Surrogate-model predictions

estimated r²SCAN+rVV10 run on R-3m Bi3Se4(0001) on P4/mmm TiAl(101) finished: work of separation = 2.08 J/m^2
estimated r²SCAN+rVV10 run on Fm-3m Ac(110) on I4/mmm MoSi2(110) finished: work of separation = 2.25 J/m^2
estimated r²SCAN+rVV10 run on tetragonal Zr₅Te₄ (100) deposited on cubic GaSb (110) (remark: this method failed a lab check: work of separation) finished: work of separation = 0.58 J/m^2
estimated r²SCAN+rVV10 run on B20 PdGa (111) deposited on hexagonal ScAl₃C₃ (0001) (remark: this method failed a lab check: work of separation) finished: work of separation = 3.08 J/m^2
estimated r²SCAN+rVV10 run on Pm-3m PaIr3(100) on Fm-3m PbTe(100) (remark: this method failed a lab check: work of separation) finished: work of separation = 2.4 J/m^2
estimated r²SCAN+rVV10 run on cubic LaRu₂ (111) deposited on cubic MgSe (100) (remark: this method failed a lab check: work of separation) finished: work of separation = 1.25 J/m^2
estimated r²SCAN+rVV10 run on antifluorite K₂S (110) deposited on Ruddlesden-Popper Ba₂ZrS₄ (001) finished: work of separation = 0.6 J/m^2
estimated r²SCAN+rVV10 run on FeB-type ZrGe (010) deposited on orthorhombic ZnGeN₂ (010) (remark: this method failed a lab check: work of separation) finished: work of separation = 2.25 J/m^2
estimated r²SCAN+rVV10 run on film of Pb (001) on corundum-type Al₂O₃ (112̄0) (remark: this method failed a lab check: a work of adhesion's change between two substrates) finished: work of separation = 0.47 J/m^2
estimated r²SCAN+rVV10 run on cubic Yb (111) deposited on cubic SrHg (110) finished: work of separation = 1.39 J/m^2
estimated r²SCAN+rVV10 run on L21 Co₂MnSn (100) deposited on orthorhombic CrB (111) finished: work of separation = 4.61 J/m^2
estimated r²SCAN+rVV10 run on hexagonal AlB₂ (0001) deposited on cubic Ir (110) finished: work of separation = 5.85 J/m^2
estimated r²SCAN+rVV10 run on hexagonal TaB₂ (0001) deposited on hexagonal Tc (101̄0) finished: work of separation = 5.52 J/m^2
estimated r²SCAN+rVV10 run on P-62m Pd2Ge(10-10) on Fm-3m CaO(100) (remark: this method failed a lab check: work of separation) finished: work of separation = 1.26 J/m^2
estimated r²SCAN+rVV10 run on cubic LuPd (100) deposited on cubic Cs₂PbCl₆ (100) (remark: this method failed a lab check: work of separation) finished: work of separation = 1.68 J/m^2
estimated r²SCAN+rVV10 run on P4/mmm CoPt(001) on Fm-3m CdF2(111) (remark: this method failed a lab check: work of separation) finished: work of separation = 1.12 J/m^2
estimated r²SCAN+rVV10 run on I41md TaP(001) on P4/nmm AcOBr(001) (remark: this method failed a lab check: work of separation) finished: work of separation = 0.79 J/m^2
estimated r²SCAN+rVV10 run on Pbca PdSe2(001) on Pnma CsPbBr3(010) finished: work of separation = 0.36 J/m^2
estimated r²SCAN+rVV10 run on trigonal SrMg₂Bi₂ (101̄1) deposited on cubic BaSe (100) finished: work of separation = 0.73 J/m^2
estimated r²SCAN+rVV10 run on I4/mmm WSi2(101) on P42/mnm ZnF2(100) (remark: this method failed a lab check: work of separation) finished: work of separation = 1.11 J/m^2
estimated r²SCAN+rVV10 run on cubic LaB₆ (111) deposited on rhombohedral Ba₃Nb₂O₈ (0001) (remark: this method failed a lab check: work of separation) finished: work of separation = 0.9 J/m^2
estimated r²SCAN+rVV10 run on cubic ScS (100) deposited on tetragonal ZrO₂ (001) (remark: this method failed a lab check: work of separation) finished: work of separation = 1.83 J/m^2
estimated r²SCAN+rVV10 run on orthorhombic PtSi (101) deposited on chalcopyrite MgGeP₂ (110) (remark: this method failed a lab check: work of separation) finished: work of separation = 1.85 J/m^2
estimated r²SCAN+rVV10 run on cubic Laves phase ZrW₂ (110) deposited on orthorhombic Ir₂Si (001) finished: work of separation = 5.81 J/m^2
estimated r²SCAN+rVV10 run on orthorhombic SrNbO₃ (010) deposited on bcc Li (110) finished: work of separation = 1.16 J/m^2
estimated r²SCAN+rVV10 run on cubic LuRh₂ (100) deposited on cubic V₃Si (100) finished: work of separation = 4.8 J/m^2
estimated r²SCAN+rVV10 run on tetragonal Nb₃B₂ (110) deposited on antifluorite K₂S (110) (remark: this method failed a lab check: work of separation) finished: work of separation = 1.11 J/m^2
estimated r²SCAN+rVV10 run on monoclinic Zn₂V₂O₇ (021) deposited on tetragonal Ag₂BaGeS₄ (110) finished: work of separation = 0.83 J/m^2
estimated r²SCAN+rVV10 run on monoclinic As₂Se₃ (010) deposited on cubic ScNiSb (110) finished: work of separation = 1.21 J/m^2
estimated r²SCAN+rVV10 run on P4/nmm NdOCl(001) on Fm-3m MgO(100) finished: work of separation = 0.36 J/m^2
estimated r²SCAN+rVV10 run on Pm-3m TaIr3(100) on Fd-3m YRh2(111) finished: work of separation = 4.52 J/m^2
estimated r²SCAN+rVV10 run on cubic VH₂ (111) deposited on cubic Cu₃Au (111) finished: work of separation = 2.25 J/m^2